Learned estimates of DFT results for materials that may not exist (not simulated directly):

- Zn3FeCu9Ag3 (Cmcm), (010) surface: an ML model of the study of adsorption in HSE06 (starting from r2SCAN's structures) HSE06 adsorption energy of C 4.09 eV